Machine-learning estimates, not calculations

monoclinic ZrO2, Mg on Zr's site next to Zn on Zr's site | ML-HSE06 | binding energy (attraction positive) for Mg_Zr(-2) + Zn_Zr(-2) → Mg_Zr–Zn_Zr(-4) -0.53 eV
α-quartz GeO2 in P3121, Co interstitial in the first coordination shell of Li occupying one Ge site | ML-estimated HSE06 (remark: shallow levels aren't counted) | E_C − ε(+1/0) 3.47 eV
zinc-blende ZnSe in F-43m, Ge on Zn's site next to N on Se's site | ML-predicted HSE06 (remark: shallow levels aren't counted) | +1/-1 thermodynamic level (from VBM) 1.85 eV
hexagonal GaN, single Ba atom replacing Ga next to an extra F atom between lattice sites | ML-estimated HSE06 | binding energy associated with Ba_Ga(0) + F_i(+1) → Ba_Ga–F_i(+1) 1.18 eV
baddeleyite-type HfO2, Nb at a site normally held by Hf paired with interstitial Mn at nearest-neighbour distance | surrogate HSE06 (remark: shallow levels aren't counted) | position of the +4/+3 level above the VBM 1.88 eV
SiC, substitutional In on the Si sublattice diffusing with a Si vacancy [+1], 3C | ML-predicted HSE06 | migration barrier 6.7 eV
wurtzite AlN, arsenic in place of one nitrogen atom paired with titanium at an aluminum site | surrogate HSE06 | complex binding energy, As_N(+3) + Ti_Al(+1) → As_N–Ti_Al(+4) -0.98 eV
hafnon, HfSiO4, one Ag atom in place of a host Si atom next to P on the Hf sublattice | ML-estimated HSE06 | binding energy for Ag_Si(+1) + P_Hf(+1) → Ag_Si–P_Hf(+2) 0.89 eV
zinc-blende GaAs, first-neighbour pair formed by an empty As lattice site and Re substituting for Ga | ML-predicted HSE06 (remark: shallow levels aren't counted) | energy of the 0/-1 transition above the valence band top 0.86 eV
β-Si3N4 in P63/m, interstitial vanadium diffusion, net charge 0 | ML-predicted r2SCAN meta-GGA | migration barrier 0.68 eV
α-Al2O3, Li on the Al site beside La on the Al site | surrogate HSE06 | complex binding energy, La_Al(0) + Li_Al(-2) → La_Al–Li_Al(-2) 0.29 eV
diamond, complex of a Mg_C substitution and interstitial nickel | surrogate HSE06 | binding energy (positive if they attract) (between neutral defects) 4.33 eV
rutile SnO2, mobile interstitial Zr with charge +2 | ML-predicted r2SCAN | hopping barrier for long-range diffusion 1.28 eV
crystalline InGaZnO4, with Ga and Zn ordered in rows, one W atom in place of a host In atom and substitutional Sb on the In site on neighbouring sites | ML-estimated HSE06 | energy released by the reaction Sb_In(+2) + W_In(+2) → Sb_In–W_In(+4) -1.09 eV
Ga2O3, +3 state of Mo atom at an interstitial site, β-phase | estimated r2SCAN | rate-limiting migration barrier 1.39 eV
alpha-BeO, vanadium interstitial paired with a carbon dopant on an oxygen site | ML-predicted HSE06 (remark: shallow levels aren't counted) | triple donor level (+3/+2) below E$_c$ 8.34 eV